Machine-learning estimates, not calculations

- IrO2(100)/hexagonal NbN(10-10) stack: ML-estimated r²SCAN+rVV10 work per unit area to separate the interface into two free surfaces 1.49 J/m^2